Neural-network predictions for real and hypothetical materials (not first-principles results)

When Hg0.0625Mg0.9375S/Al0.3125Ga0.6875P on GaAs(001) is calculated with ML-HSE06 + SOC (remark: this method failed a lab check), the conduction band offset ΔE_c (positive if lower in Hg0.0625Mg0.9375S) is -0.15 eV. When the CdTe0.5Se0.5–Cd0.5625Zn0.4375Te heterointerface grown on CdTe(110) is calculated with ML-HSE06 + SOC (remark: this method failed a lab check), the conduction band offset ΔE_c (positive if lower in CdSe0.5Te0.5) is 0.52 eV. We ran ML-HSE06 + SOC on the cadmium selenide–Mg0.6875Cd0.3125Se heterointerface grown on GaSb(001) (remark: this method failed a lab check) and found that its conduction band offset ΔE_c (positive if lower in CdSe) is 0.81 eV. We ran ML-HSE06 + SOC on InAs0.875Sb0.125/Cd0.3125Mg0.6875Se0.625Te0.375 on InP(001) (remark: this method failed a lab check) and found that its conduction band offset ΔE_c (positive if lower in InAs0.875Sb0.125) is 1.01 eV. We ran ML-HSE06 + SOC on the gallium antimonide–In0.9375Al0.0625As0.4375Sb0.5625 heterointerface grown on AlAs0.625Sb0.375(001) (remark: this method failed a lab check) and found that its conduction band offset ΔE_c (positive if lower in GaSb) is -0.59 eV. When the Cd0.375Zn0.625Te–magnesium telluride heterointerface grown on CdTe(001) is calculated with ML-HSE06 + SOC (remark: this method failed a lab check), the conduction band offset ΔE_c (positive if lower in Zn0.625Cd0.375Te) is 0.78 eV. When the gallium phosphide–In0.5Ga0.5As0.9375P0.0625 heterointerface grown on GaP(110) is calculated with ML-HSE06 + SOC (remark: this method failed a lab check), the conduction band offset ΔE_c (positive if lower in GaP) is -0.67 eV. We ran ML-HSE06 + SOC on GaAs/GaAs0.4375P0.5625 on InP(110) (remark: this method failed a lab check) and found that its conduction band offset ΔE_c (positive if lower in GaAs) is 0.20 eV. We ran ML-HSE06 + SOC on the Zn0.875Mg0.125S0.9375Te0.0625–aluminum phosphide heterointerface grown on InP(001) (remark: this method failed a lab check) and found that its conduction band offset ΔE_c (positive if lower in Zn0.875Mg0.125S0.9375Te0.0625) is -0.25 eV. When the Ga0.4375In0.5625As–ZnSe0.6875S0.3125 heterointerface grown on In0.75Al0.25As(001) is calculated with ML-HSE06 + SOC (remark: this method failed a lab check), the conduction band offset ΔE_c (positive if lower in In0.5625Ga0.4375As) is 0.60 eV. We ran ML-HSE06 + SOC on the In0.625Al0.375As0.5P0.5–Ga0.25In0.75As heterointerface grown on Hg0.3125Mg0.6875Se(110) (remark: this method failed a lab check) and found that its conduction band offset ΔE_c (positive if lower in In0.625Al0.375As0.5P0.5) is -0.54 eV. When the GaSb0.5As0.5–Mg0.9375Hg0.0625S heterointerface grown on GaAs(110) is calculated with ML-HSE06 + SOC (remark: this method failed a lab check), the conduction band offset ΔE_c (positive if lower in GaAs0.5Sb0.5) is 0.18 eV. When Al0.1875Ga0.8125As0.875P0.125/GaAs0.1875P0.8125 on Al0.375Ga0.625P(001) is calculated with ML-HSE06 + SOC (remark: this method failed a lab check), the conduction band offset ΔE_c (positive if lower in Al0.1875Ga0.8125As0.875P0.125) is 0.07 eV. When the Ga0.6875In0.3125P–Al0.625In0.375P heterointerface grown on Zn0.1875Mg0.8125S(110) is calculated with ML-HSE06 + SOC (remark: this method failed a lab check), the conduction band offset ΔE_c (positive if lower in In0.3125Ga0.6875P) is -0.25 eV. We ran ML-HSE06 + SOC on the Al0.9375In0.0625N–Al0.875In0.125N heterointerface grown on ZnO(10−10) (remark: this method failed a lab check) and found that its conduction band offset ΔE_c (positive if lower in In0.0625Al0.9375N) is -0.29 eV. When Si0.84375Ge0.15625/Sn on Si0.5Ge0.5(001) is calculated with ML-HSE06 + SOC (remark: this method failed a lab check), the conduction band offset ΔE_c (positive if lower in Si0.84375Ge0.15625) is 0.35 eV. When the Ga0.125Al0.875As–Ga0.3125Al0.6875As heterointerface grown on InP(001) is calculated with ML-HSE06 + SOC (remark: this method failed a lab check), the conduction band offset ΔE_c (positive if lower in Al0.875Ga0.125As) is 0.07 eV. When the AlSb0.4375As0.5625–In0.625Al0.375As0.75Sb0.25 heterointerface grown on GaSb(001) is calculated with ML-HSE06 + SOC (remark: this method failed a lab check), the conduction band offset ΔE_c (positive if lower in AlAs0.5625Sb0.4375) is -0.48 eV. When the cadmium telluride–CdS0.1875Se0.125Te0.6875 heterointerface grown on GaSb(001) is calculated with ML-HSE06 + SOC (remark: this method failed a lab check), the conduction band offset ΔE_c (positive if lower in CdTe) is -0.36 eV. When the Ga0.875Al0.125Sb–In0.125Al0.6875Ga0.1875Sb heterointerface grown on Al0.5625Ga0.4375Sb(001) is calculated with ML-HSE06 + SOC (remark: this method failed a lab check), the conduction band offset ΔE_c (positive if lower in Al0.125Ga0.875Sb) is 0.45 eV. When the In0.5625Al0.4375P0.9375Sb0.0625–Ga0.5In0.5As heterointerface grown on GaAs(110) is calculated with ML-HSE06 + SOC (remark: this method failed a lab check), the conduction band offset ΔE_c (positive if lower in In0.5625Al0.4375P0.9375Sb0.0625) is -0.40 eV. We ran ML-HSE06 + SOC on the indium arsenide–In0.375Al0.375Ga0.25As0.5Sb0.5 heterointerface grown on InAs(001) (remark: this method failed a lab check) and found that its conduction band offset ΔE_c (positive if lower in InAs) is 0.77 eV. We ran ML-HSE06 + SOC on Zn0.375Cd0.3125Mg0.3125Se/CdS on InP(001) (remark: this method failed a lab check) and found that its conduction band offset ΔE_c (positive if lower in Zn0.375Cd0.3125Mg0.3125Se) is -0.51 eV. When the Al0.75In0.25N–In0.125Al0.75Ga0.125N heterointerface grown on AlN(0001) is calculated with ML-HSE06 + SOC (remark: this method failed a lab check), the conduction band offset ΔE_c (positive if lower in In0.25Al0.75N) is 0.47 eV. We ran ML-HSE06 + SOC on the In0.1875Al0.8125As0.125P0.875–Ga0.875Al0.125As heterointerface grown on GaAs(001) (remark: this method failed a lab check) and found that its conduction band offset ΔE_c (positive if lower in In0.1875Al0.8125As0.125P0.875) is 0.18 eV. When the germanium–Ge0.5Si0.5 heterointerface grown on GaAs(001) is calculated with ML-HSE06 + SOC (remark: this method failed a lab check), the conduction band offset ΔE_c (positive if lower in Ge) is -0.27 eV. We ran ML-HSE06 + SOC on GaAs0.0625Sb0.9375/In0.6875Al0.3125Sb on In0.25Al0.75Sb(001) (remark: this method failed a lab check) and found that its conduction band offset ΔE_c (positive if lower in GaAs0.0625Sb0.9375) is 0.42 eV. When the Ga0.875Al0.125As–Ge0.15625Si0.84375 heterointerface grown on Si(001) is calculated with ML-HSE06 + SOC (remark: this method failed a lab check), the conduction band offset ΔE_c (positive if lower in Al0.125Ga0.875As) is -0.34 eV. When the Al0.3125In0.6875As–In0.8125Ga0.1875As0.5Sb0.5 heterointerface grown on InAs(001) is calculated with ML-HSE06 + SOC (remark: this method failed a lab check), the conduction band offset ΔE_c (positive if lower in In0.6875Al0.3125As) is -0.08 eV. When the Ga0.875In0.125As–Cd0.125Zn0.875Se heterointerface grown on Ge(001) is calculated with ML-HSE06 + SOC (remark: this method failed a lab check), the conduction band offset ΔE_c (positive if lower in In0.125Ga0.875As) is 0.15 eV. We ran ML-HSE06 + SOC on Al0.625Ga0.375As/GaAs0.8125P0.1875 on Ge(110) (remark: this method failed a lab check) and found that its conduction band offset ΔE_c (positive if lower in Al0.625Ga0.375As) is -0.22 eV. When the Cd0.25Zn0.75Te–Hg0.4375Cd0.5625S0.625Se0.375 heterointerface grown on InP(001) is calculated with ML-HSE06 + SOC (remark: this method failed a lab check), the conduction band offset ΔE_c (positive if lower in Zn0.75Cd0.25Te) is -1.58 eV.